Surrogate-model predictions

| crystal | space group | case | functional | remark | result |
|---|---|---|---|---|---|
| cassiterite (O₂Sn) | - | O self-interstitial complexed with a Mg-on-Sn substitution (Oᵢ–Mg_Sn) | surrogate HSE | - | pairing energy (neutral pair from neutral constituents, energy released on pairing) 2.31 eV |
| 4H-CSi | - | Li in an interstitial position complexed with a Ge-on-Si substitution (Liᵢ–Ge_Si) | estimated HSE | - | pairing energy (EF at midgap, energy released on pairing) 0.12 eV |
| beta-Ga2O3 | C2/m | As on O's site next to a vacancy of O | estimated HSE | - | pairing energy (As_O⁻¹ + V_O⁰ -> (As_O-V_O)⁻¹, energy released on pairing) 0.65 eV |
| HfO2 | Pca21 | Ag on Hf's site next to La on Hf's site | estimated HSE | - | pairing energy (neutral pair from neutral constituents, energy released on pairing) 0.92 eV |
| GaN | - | Na in an interstitial position complexed with a N-site vacancy (Naᵢ–V_N) | ML-estimated HSE | shallow levels aren't counted | transition level ε(+2/+1) measured from the VBM 2.4 eV |
| cubic diamond (C) | - | Ge-vacancy complex (V_C–Ge_C) | ML-estimated HSE | - | pairing energy (EF at the VBM, energy released on pairing) 5.58 eV |
| ZnTe | F-43m | Si on Te's site next to Y on Zn's site | ML-HSE | - | pairing energy (Si_Te⁻² + Y_Zn⁺¹ -> (Si_Te-Y_Zn)⁻¹, energy released on pairing) 0.98 eV |
| AlN | - | Se diffusing interstitially, net charge 0 | ML-r²SCAN | - | migration barrier 1.23 eV |
| monoclinic O₂Zr | - | Nb-on-Zr substitution complexed with a Na-on-Zr substitution (Nb_Zr–Na_Zr) | ML-predicted HSE | - | pairing energy (neutral pair from neutral constituents, energy released on pairing) 4 eV |
| quartz (O₂Si) | P3₂21 | K in an interstitial position complexed with H in an interstitial position (Kᵢ–Hᵢ) | ML-predicted HSE | - | pairing energy (EF at the VBM, energy released on pairing) -0.99 eV |
| HfZrO4 | Pc | La on Hf's site next to a vacancy of Hf, an ordered alloy | surrogate HSE | - | pairing energy (La_Hf⁻¹ + V_Hf⁰ -> (La_Hf-V_Hf)⁻¹, energy released on pairing) 0.86 eV |
| zinc-blende GaSb | F-43m | Ga on Sb's site next to S on Sb's site | estimated HSE | - | pairing energy (Ga_Sb⁻² + S_Sb⁺¹ -> (Ga_Sb-S_Sb)⁻¹, energy released on pairing) 0.52 eV |
| bixbyite In₂O₃ | Ia3̄ | vacancy-mediated Sb diffusion on the In sublattice, singly negative | ML-r²SCAN | - | migration barrier 2.93 eV |
| CaF2 | Fm-3m | Y on Ca's site next to interstitial Cr | ML-estimated HSE | shallow levels aren't counted | transition level ε(+2/+1) measured from the VBM 5.67 eV |
| hexagonal La2O3 | P-3m1 | Cl on O's site next to a vacancy of La | surrogate HSE | - | pairing energy (EF at midgap, energy released on pairing) 1.67 eV |
| anatase (O₂Ti) | - | Fe in an interstitial position complexed with an Y-on-Ti substitution (Feᵢ–Y_Ti) | estimated HSE | - | pairing energy (neutral pair from neutral constituents, energy released on pairing) 2.85 eV |